Estimates, from a fitted model

ML-estimated band gap energy [electronvolts]:
PrNbO4 (P42/mnm): 4.31
Ge0.05Sn0.95Sb4Te7: 0.34
Ge0.1Si0.9O2: 7.74
Co0.85Cd0.15O: 2.20
NdAgSe2: 1.65
NbZn2WN5: 2.32
CaPt(InO3)2: 2.32
Ca15SnO17: 5.94
In5.4Al0.6TeO12: 3.39
Cd4P1.98As0.02I3: 2.13
InNb(CoO3)2: 2.13
Sr2STe: 3.74
As2SeS2: 2.03
FeSiBO5: 2.93
Pb2RuCl1.3N0.7O3: 2.00
Dy3InCuS7: 2.19
Cd0.95Mg0.05SnAs2: 0.33
Nd2TlBi3S8: 1.05
Ag6PSe5Br: 1.51
LaSe0.08S1.92: 2.34
K0.8Fe1.6S0.1Se1.9: 0.58
calcium nitride chloride (Ca2NCl): 3.05
AgCuHg0.4Cd0.6CrTe4: 0.47
GdTa2BiO8: 3.70
Rb0.8Nb2Tl4.2S4Cl9 (Immm): 1.91
Ag2SeS3: 1.85
RbEr2Ag3O5: 2.99
ZnIn4Se4S3: 2.08
Ta0.6Nb1.4O5: 3.38
LaBe3As3: 0.31
Nb0.95Ta0.05O2F: 3.28
Ba3Na4W3O14: 4.22